Surrogate-model predictions

- I-42d CuGaS₂(110) with a Fm-3m LaMg₃(110) overlayer: ML-predicted r²SCAN+rVV10 (remark: this method failed a lab check: work of separation) work of separation 1.8 J/m^2
- F-43m InSb(100) with a Pm-3m Ca₃PN(100) overlayer: ML-predicted r²SCAN+rVV10 work of separation 1.17 J/m^2
- P63/mmc Zr(0001) on R-3m As(0001): ML-predicted r²SCAN+rVV10 work of separation 1.94 J/m^2
- Fm-3m Pt(110) with a P6₃/mmc Be(0001) overlayer: ML-predicted r²SCAN+rVV10 work of separation 4.97 J/m^2
- F-43m ZnSe(100) with a Pm-3m LaCd(110) overlayer: ML-predicted r²SCAN+rVV10 (remark: this method failed a lab check: work of separation) work of separation 1.54 J/m^2
- Fm-3m Ni(100) on I4/mmm Y2BiO2(103): ML-predicted r²SCAN+rVV10 work of separation 2.16 J/m^2
- Pnma Co2Si(100) on P63/mmc Dy(0001): ML-predicted r²SCAN+rVV10 work of separation 4.08 J/m^2
- F-43m AlSb(110) with a Pnnm NiSb₂(101) overlayer: ML-predicted r²SCAN+rVV10 (remark: this method failed a lab check: work of separation) work of separation 1.07 J/m^2